Approximate values: calculated results with some random noise added.

We consider fluorine replacing oxygen neighboring a vacancy on the oxygen sublattice in rutile GeO2 (remark: at or just beyond a band edge in HSE06), for which the approximate HSE06 Ec − ε(0/-) is about -0.02 eV.
The Ec − ε(0/-) that approximate HSE06 assigns to fluorine replacing carbon neighboring the fluorine interstitial in 4H-SiC (remark: at or just beyond a band edge in HSE06) is -0.38 eV.
The approximate HSE06 data give the Ec − ε(0/-) for titanium replacing hafnium neighboring a vacancy on the hafnium sublattice in o-HfO2 (Pca2_1) (remark: the host may rearrange around Ti_Hf–v_Hf(0); the host may rearrange around Ti_Hf–v_Hf(-1); Ti_Hf–v_Hf can rearrange into a lower defect) as about 4.35 eV.
Within approximate HSE06, the Ec − ε(0/2-) for tantalum replacing tin neighboring a vacancy on the tin sublattice in rutile SnO2 (P4_2/mnm) (remark: the host may rearrange around Ta_Sn–v_Sn(0); Ta_Sn–v_Sn can rearrange into a lower defect) comes to about 1.05 eV.
Turning to arsenic replacing nitrogen neighboring lithium replacing gallium in α-GaN (remark: As_N–Li_Ga can rearrange into a lower defect), the approximate HSE06 Ec − ε(-/2-) amounts to 1.15 eV.
According to approximate HSE06, the Ec − ε(5+/2+) for nitrogen replacing oxygen neighboring zirconium replacing gallium in monoclinic Ga2O3 (remark: N_O–Zr_Ga(+5) may not be converged; the host may rearrange around N_O–Zr_Ga(+5)) equals about 3.53 eV.
The approximate HSE06 data give the Ec − ε(+/0) for substitutional selenium neighboring the oxygen interstitial in diamond cubic Si (Fd-3m) as 0.3 eV.
Going by approximate HSE06, the Ec − ε(-/3-) for gallium replacing zirconium neighboring strontium replacing zirconium in monoclinic ZrO2 (remark: the host may rearrange around Ga_Zr–Sr_Zr(-1)) should be 3.09 eV.
For strontium replacing hafnium neighboring yttrium replacing hafnium in ferroelectric orthorhombic HfO2, the approximate HSE06 Ec − ε(0/-) is about 5.0 eV.
With approximate HSE06, the Ec − ε(+/0) for substitutional gold neighboring the vanadium interstitial in diamond cubic Si (Fd-3m) is about 0.86 eV.
As for boron replacing aluminum neighboring a vacancy on the nitrogen sublattice in wurtzite AlN (P6_3mc) (remark: B_Al–v_N can rearrange into a lower defect), the Ec − ε(0/-) with approximate HSE06 comes out at 0.66 eV.
Our approximate HSE06 estimate of the Ec − ε(3+/2+) for magnesium replacing hafnium neighboring nitrogen replacing oxygen in monoclinic HfO2 (P2_1/c) (remark: Mg_Hf–N_O(+3) has rearranged away from the named sites) is about 4.9 eV.
The approximate HSE06 number for the Ec − ε(0/2-) of N on O's site next to interstitial Cu in alpha-Al2O3 (R-3c) (remark: the host may rearrange around N_O–Cu_i(-2)) is 0.50 eV.
Based on approximate HSE06, the Ec − ε(+/0) for gallium replacing silicon neighboring the fluorine interstitial in 4H-SiC (remark: at or just beyond a band edge in HSE06) is estimated at about 3.1 eV.
This section concerns a native oxygen interstitial neighboring a native oxygen interstitial in polar orthorhombic HfO2 (Pca2_1), whose Ec − ε(0/2-) in approximate HSE06 is 3.72 eV.
Here the Ec − ε(+/0) for silver replacing zinc neighboring sodium replacing zinc in sphalerite (ZnS) (remark: the host may rearrange around Ag_Zn–Na_Zn(+1)) is given by approximate HSE06 as about 3.78 eV.
